Q: What does ML-r2SCAN+rVV10 give for Ba2LaSnS5 in Cmc21?
A: The plasma frequency ω_p is 1.94 eV.

Task: estimate the ML-r2SCAN meta-GGA result for ZnGe13Ag17P in Pm.
Answer: plasma frequency ω_p 3.80 eV